compound & functional & remark & modulus of elasticity in tension [GPa] \\
\hline
a-Mo0.23Te0.13Se0.64 & ML-r2SCAN+rVV10 & a learned potential made the glass & 26.9 \\
amorphous Ga34P9Sb42As15 & ML-r2SCAN+rVV10 & a learned potential made the glass & 50.0 \\
amorphous Co0.55Fe0.28Si0.03B0.14 alloy & ML-r2SCAN & a learned potential made the glass; the modulus is about 15% above a fully relaxed glass's & 169 \\
amorphous W39Sn35Ga26 oxide & ML-r2SCAN+rVV10 & a learned potential made the glass & 68 \\
a-Ti0.61Ga0.07S0.32 & ML-r2SCAN+rVV10 & a learned potential made the glass & 131 \\
a-Hf0.72Sr0.14Ti0.14O1.86 & ML-r2SCAN+rVV10 & a learned potential made the glass & 125 \\
amorphous Mo80Te7Ta7Zn6 oxide & ML-r2SCAN+rVV10 & a learned potential made the glass & 44.4 \\
amorphous La72Co17Sc11 oxide & ML-r2SCAN+rVV10 & a learned potential made the glass & 83 \\
a-Si-C-H-N (22 at.% C, 9 at.% H and 7 at.% N, balance Si, mass density 2.366 g cm⁻³) & ML-r2SCAN+rVV10 & a learned potential made the glass & 141 \\
amorphous La85Lu15 oxide & ML-r2SCAN+rVV10 & a learned potential made the glass & 79 \\
a-Si0.71Ca0.18B0.11O1.765 & ML-r2SCAN+rVV10 & a learned potential made the glass & 60 \\
a-HfAlOxNy (Hf:Al = 70:30, O:N = 58:42) & ML-r2SCAN+rVV10 & a learned potential made the glass & 167 \\
a-Al0.63Hf0.31Si0.06O1.685 & ML-r2SCAN+rVV10 & a learned potential made the glass & 149 \\
a-W0.44Te0.28Se0.28 & ML-r2SCAN+rVV10 & a learned potential made the glass & 50.4 \\
a-Nb0.56Bi0.36Hf0.08O2.1 & ML-r2SCAN+rVV10 & a learned potential made the glass & 65 \\
a-Y0.55Hf0.33Pb0.07Te0.05O1.655 & ML-r2SCAN+rVV10 & a learned potential made the glass & 110 \\
amorphous Au0.29Fe0.24Hf0.2B0.27 alloy & ML-r2SCAN & a learned potential made the glass; the modulus is about 15% above a fully relaxed glass's & 120 \\
a-Ge0.09Si0.17Se0.74 & ML-r2SCAN+rVV10 & a learned potential made the glass & 11.9 \\
a-C-H-Si (42 at.% H and 13 at.% Si, balance C, mass density 2.037 g cm⁻³) & ML-r2SCAN+rVV10 & a learned potential made the glass & 121 \\
a-In0.71Zn0.2Ta0.09O1.49 & ML-r2SCAN+rVV10 & a learned potential made the glass & 105 \\
amorphous Al82Ta18 oxide & ML-r2SCAN+rVV10 & a learned potential made the glass & 148 \\
amorphous Co0.68Zr0.13Nb0.08B0.11 alloy & ML-r2SCAN & a learned potential made the glass; the modulus is about 15% above a fully relaxed glass's & 147 \\
amorphous Cu0.66Ta0.25Si0.09 alloy & ML-r2SCAN & a learned potential made the glass; the modulus is about 15% above a fully relaxed glass's & 121 \\
a-Ge0.06Sb0.03Te0.91 & ML-r2SCAN+rVV10 & a learned potential made the glass & 19.3 \\